{"compound": "triclinic SnSm₂O₄Br₂", "space_group": "P1̄, #2", "method": "ML-hybrid DFT (HSE06)", "remark": "4f levels left out", "estimated band gap [eV]": 4.26}
{"compound": "InAu2NbSe4", "space_group": "P-42m", "system": "neutral In vacancy, In-rich", "method": "ML-r2SCAN+rVV10", "defect formation energy [eV]": 0.64}
{"compound": "cubic C₃H₃LiMnO₆", "space_group": "P2₁3, #198", "method": "ML-r2SCAN+U", "mean electron mass [electron masses]": 21.5}
{"compound": "Ta host with K solute at T = 900 K", "method": "ML-DFT (r2SCAN)", "free energy of segregation to grain boundaries [eV]": -1.71}
{"compound": "orthorhombic trinickel boride (011) deposited on hexagonal molybdenum diselenide (0001)", "method": "ML-r2SCAN+rVV10 with HSE06 band edges", "remark": "this method failed a lab check", "electron barrier [eV]": 0.61}
{"compound": "rhombohedral VCrO₃", "space_group": "R3̄m, #166", "method": "ML-hybrid DFT (HSE06)", "electronic permittivity": 5.40}
{"compound": "lead(111)–MoSi-terminated trimolybdenum silicide (001) (A15 type) interface", "method": "ML-r2SCAN+rVV10", "remark": "this method failed a lab check", "work of separation [J/m²]": 1.93}
{"compound": "hexagonal Ta₃Li₃Se₃S₂O", "space_group": "P6₃mc, #186", "method": "ML-r2SCAN+rVV10", "shear modulus [GPa]": 60}
{"compound": "orthorhombic AgLa₂GeSe₅", "space_group": "Cmc2₁, #36", "method": "ML-r2SCAN+rVV10", "estimated band gap [eV]": 0.00}
{"compound": "monoclinic MgMnVB₂O₆", "space_group": "P2/m, #10", "method": "ML-r2SCAN+U and HSE06", "static permittivity": 8.2}
{"compound": "bismuth(011̄2)/1L bismuth telluride contact", "method": "ML-r2SCAN+rVV10 with HSE06 band edges", "remark": "this method failed a lab check", "electron barrier [eV]": -0.65}
{"compound": "cubic vanadium dihydride (111) deposited on tetragonal AlInP₂(112) [zincblende (110)]", "method": "ML-r2SCAN+rVV10 with HSE06 band edges", "remark": "this method failed a lab check", "electron barrier [eV]": 0.83}
{"compound": "amorphous Si42Mg30Al28 oxide", "method": "ML-DFT (r2SCAN)", "remark": "a learned potential made the glass", "formation energy [eV/atom]": -2.98}
{"compound": "orthorhombic Bi₂LaNa₃", "space_group": "Ibam, #72", "method": "ML-hybrid DFT (HSE06)", "estimated band gap [eV]": 0.77}
{"compound": "cubic GaN (gallium(III) nitride)", "space_group": "F4̄3m, #216", "system": "neutral Ga monovacancy, Ga-rich growth conditions", "method": "ML-DFT (r2SCAN)", "defect formation energy [eV]": 7.57}
{"compound": "tetragonal BeF₂ (beryllium difluoride)", "space_group": "I4/mcm, #140", "method": "ML-hybrid DFT (HSE06)", "estimated band gap [eV]": 10.27}
{"compound": "hexagonal Re₃WN₂", "space_group": "P6̄m2, #187", "method": "ML-DFT (r2SCAN)", "resistivity at 300 K [μΩ cm]": 17.0}
{"compound": "β-Al₀.₅Ga₁.₅O₃/β-AlIn₀.₅Ga₀.₅O₃ heterojunction on β-Al₀.₇₅Ga₁.₂₅O₃(001)", "method": "an ML model of a dielectric-dependent hybrid+SOC", "remark": "this method failed a lab check", "electron barrier from the first layer into the second [eV]": -0.35}
{"compound": "orthorhombic Co₂Ca₇SrGe₆", "space_group": "Pmm2, #25", "method": "ML-r2SCAN, quasi-harmonic to first order", "mean linear thermal expansion at 300 K by r2SCAN [10⁻⁶/K]": 15.0}
{"compound": "monoclinic BiFrO₂", "space_group": "C2/c, #15", "method": "ML-r2SCAN+rVV10", "hole mass [m_e]": 2.58}
{"compound": "TlBeCrS3", "space_group": "Cmcm", "method": "ML-DFT (r2SCAN)", "hole mass [m_e]": 0.92}
{"compound": "largely disordered HfLu/zirconia", "method": "ML-DFT (r2SCAN)", "remark": "a learned potential made the glass", "unrelaxed work of separation [J/m²]": 5.24}
{"compound": "monoclinic Cu₃Hf₂Ca₃NaO₉", "space_group": "C2/m, #12", "method": "ML-DFT (r2SCAN)", "remark": "without LO-TO splitting", "top optical phonon [cm⁻¹]": 756}
{"compound": "In₀.₅₆₂₅Al₀.₀₆₂₅Ga₀.₃₇₅As/magnesium sulfide heterojunction on InP(001)", "method": "ML-HSE06+SOC", "remark": "this method failed a lab check", "hole barrier from the first layer into the second [eV]": 2.23}
{"compound": "aluminum(111)–hafnium monosilicide (111) (FeB type) interface", "method": "ML-r2SCAN+rVV10", "remark": "this method failed a lab check", "work of separation [J/m²]": 2.38}
{"compound": "amorphous tantalum-tin-antimony-tellurium (50 at.% Ta, 15 at.% Sn, 5 at.% Sb and 30 at.% Te)", "method": "ML-r2SCAN with HSE06's shift", "remark": "a learned potential made the glass; this method failed a lab check", "estimated Tauc gap [eV]": 1.75}
{"compound": "cubic Hf₃N₄ (trihafnium tetranitride)", "space_group": "I4̄3d, #220", "system": "N self-interstitial", "method": "ML-hybrid DFT (HSE06)", "remark": "further charges may be stable", "transition level above valence band (+1/0) [eV]": 0.44}
{"compound": "KTa0.25Sb0.75O3/BaTiO3 on KSbO3(001)", "method": "an ML model of a dielectric-dependent hybrid+SOC", "remark": "this method failed a lab check", "hole barrier from the first layer into the second [eV]": -0.79}
{"compound": "tetragonal CoRb₃F₅", "space_group": "I4/mcm, #140", "method": "ML-r2SCAN+U", "energy of formation [eV per atom]": -2.76}
{"compound": "IrOsSbTeSeS", "space_group": "Pbcn", "method": "ML-hybrid DFT (HSE06)", "estimated band gap [eV]": 1.22}
{"compound": "orthorhombic NbTaLi₂O₄(100) surface", "space_group": "Pmma, #51", "system": "from the bulk band edges", "method": "ML-hybrid DFT (HSE06)", "ionization potential [eV]": 2.30}
{"compound": "Pm-3m CsHgF3(100) on R-3c Ga2O3(01-12)", "method": "ML-r2SCAN+rVV10 with HSE06 band edges", "valence offset (film less substrate) [eV]": 0.08}